Compound & Space group & Functional & d ln M/d ln V \\
\hline
FeGeTe3 & P21/m & ML-r2SCAN+rVV10 & 0.36 \\